Properties predicted by machine learning for possibly hypothetical materials.

Task: estimate the ML-r²SCAN result for orthorhombic Sn₃CoRe₂ (Cmmm).
Answer: absolute value of the spin polarization at E_F 0.4 %